Approximate values: calculated results with some random noise added.

We report the approximate HSE06 metastable Ec − ε(−2/−3) for the complex formed by substitutional silicon on the zirconium site and the fluorine interstitial in monoclinic zirconia (remark: some electrons of Si_Zr–F_i(-3) may be the host's own; Si_Zr–F_i can rearrange into a lower defect) as 0.46 eV.
For the pairing energy (neutral defects, positive means attraction) of the complex formed by substitutional magnesium on the zirconium site and substitutional scandium on the zirconium site in baddeleyite (zirconia) (remark: the host may rearrange around Mg_Zr–Sc_Zr(0)), approximate HSE06 yields 1.42 eV.
This section concerns the Ru (21-30) GB + S interstitial (site #1), whose segregation energy per defect in approximate LDA (VASP, on a learned potential's structure, mesh ang: 32) is about -3.2 eV.
Checked the approximate HSE06 bulk-to-interface segregation energy ΔE_seg (GaAs bulk reference) for B in place of Al or Ga at the interface of AlAs on GaAs(001) (1.56×10¹⁴ per cm²) and got about 0.06 eV.
Next is diffusion of the Pd_Au-V_Au complex in fcc gold, where approximate r²SCAN puts the vacancy formation energy (VFE) at about 0.41 eV.
The table lists the approximate r²SCAN pairing energy (Sn_Si^{×} + F_i′ -> (Sn_Si–F_i)′, positive means attraction) for the complex formed by a substitutional tin impurity and the fluorine interstitial in diamond cubic silicon (Fd-3m, no. 227) as about 0.1 eV.
The entry for a film of rhombohedral ZnGeO3(0001) on trigonal HfS2(0001) records the approximate r²SCAN+rVV10 with HSE06 band edges Ec(ZnGeO3) - Ec(HfS2) as about 3.27 eV.
Note that the approximate HSE06 energy at the Al site in bulk In0.5Al0.5P relative to the main interface site for an interfacial Zn impurity occupying the Al, Ga or In site in the In0.5Al0.5P-on-In0.5Ga0.5P(001) heterostructure (2D concentration of 1.55×10¹⁴ atoms per cm²) is about 0.1 eV.
Entry for Te substituting for Ge or Si at the Si/Si0.75Ge0.25(001) interface (2D concentration of 1.66×10¹⁴ atoms per cm²) (remark: the alloy is an ordered stand-in): approximate HSE06 partitioning energy (bulk Si minus bulk Si0.75Ge0.25) = -0.04 eV.
The approximate HSE06 value of the pairing energy (C_Si^{×} + V_Si′′ -> (C_Si–V_Si)′′, positive means attraction) for the complex formed by substitutional carbon on the silicon site and a missing silicon atom in alpha-quartz silica (remark: C_Si–v_Si(-2) has rearranged away from the named sites; the host may rearrange around C_Si–v_Si(-2); C_Si–v_Si(-2) may not be converged; C_Si–v_Si can rearrange into a lower defect; the host may rearrange around v_Si(-2)) is about 1.50 eV.
The approximate r²SCAN result for the vacancy formation energy (VFE) of diffusion of the Mg_Mo-V_Mo complex in bcc molybdenum is about 2.94 eV.
Approximate HSE06 | the complex formed by substitutional arsenic on the tellurium site and a missing tellurium atom in zinc-blende cadmium telluride (F-43m, no. 216) (remark: the host may rearrange around As_Te(+1)) | pairing energy (Fermi level at the valence band maximum, positive means attraction) | 0.24 eV
For the complex formed by substitutional magnesium on the indium site and substitutional zinc on the indium site in cubic indium phosphide (F-43m, no. 216), the approximate HSE06 pairing energy (Mg_In′ + Zn_In′ + 2 h⁺ -> (Mg_In–Zn_In)^{×}, positive means attraction) is about -0.15 eV.
Note on the complex formed by substitutional lanthanum on the zirconium site and substitutional nitrogen on the oxygen site in zircon-type ZrSiO4: Ec − ε(+1/0) with approximate HSE06 is 4.45 eV.
Modelling Sb migration by the interstitial mechanism in GaN (P63mc, wurtzite, charge +3) (remark: In r2SCAN another form that isn't compact lies up to 0.1 eV below the one that the barrier counts from) with approximate r²SCAN, one finds that the upper bound on the 3D migration barrier is 2.71 eV.
[approximate r²SCAN] The band offset shift (In0.5Ga0.5As − InP) for interfacial N occupying As or P lattice sites in the In0.5Ga0.5As/InP(001) heterostructure (2D concentration of 1.43×10¹⁴ atoms per cm²) is about 0.0 eV.
The short answer is that the approximate r²SCAN+rVV10 with HSE06 band edges Ev(TeO2) - Ev(HfNCl) for HfNCl on TeO2 (remark: this method failed a lab check: barrier for holes) is 0.94 eV.
